Approximate values: calculated results with some random noise added.

The approximate r2SCAN+rVV10 work of separation for P3121 GeO2(10-10) on P-3m1 SrMg2Sb2(10-11) is 2.0 J/m².
For substitutional carbon on the oxygen site adjacent to substitutional scandium on the hafnium site (CO–ScHf) in monoclinic HZO (Pc, no. 7, ordered alloy), approximate PBE0 gives the transition level above valence band (+2/+1) as about 3.25 eV.
Estimated migration barrier (along [0 1 0]) for F migration by the vacancy mechanism in Al2O3 (C2/m, θ-phase, on O's site, paired with a vacancy of O, charge +1) (remark: At the highest saddle the closed shell isn't the lowest electronic state) (approximate r2SCAN): about 3.8 eV.
For a bilayer with MoSe$_2$ on top of Mo$_{0.75}$W$_{0.25}$Te$_2$ (remark: this method failed a lab check: barrier for holes), the hole barrier from the lower sheet into the upper at the approximate r2SCAN+rVV10 with HSE06 band edges level of theory is about 0.5 eV.
Here the shift of the band offsets (Ge less Si0.25Ge0.75) for C in place of Ge or Si at the interface of Ge on Si0.25Ge0.75(001) (1.59×10¹⁴ per cm²) (remark: the alloy is an ordered stand-in) is given by approximate HSE06 as about -0.03 eV.
Result for Ga substituting for Ge in plane 1 at the interface of amorphous Ti$_{0.33}$(Si,Ge)0.67 on Si$_{0.5}$Ge$_{0.5}$ (site 3, with 2 Ti, 1 Ge and 2 Si neighbors, sample 3), approximate r2SCAN (VASP, relaxed) level, segregation energy from the bulk: about -0.45 eV.
Evaluating the metastable transition level below conduction band (0/-1) for substitutional nitrogen on the oxygen site adjacent to an interstitial copper atom (N$_\text{O}$–Cu$_\text{i}$) in monoclinic hafnium dioxide (P2$_1$/c, no. 14) with approximate HSE06 gives about 0.05 eV.
At the approximate HSE06 level, the transition level above valence band (-1/-2) for a silver substitutional adjacent to an interstitial hydrogen atom (Ag$_\text{Si}$–H$_\text{i}$) in diamond cubic silicon (remark: at or just beyond a band edge in HSE06) is 0.9 eV.
The transition level above valence band (0/-1) for substitutional tungsten on the hafnium site adjacent to an oxygen monovacancy (WHf–VO) in m-hafnium dioxide, according to approximate PBE0, is about 5.79 eV.
Note on YOF(0001) on a CuCl(111)A substrate: valence offset (film less substrate) with approximate r2SCAN+rVV10 with HSE06 band edges is about -2.3 eV.
According to approximate r2SCAN+rVV10 with HSE06 band edges, the conduction offset (film less substrate) for Te(10-10) on a GaGeTe(0001) substrate equals -0.5 eV.
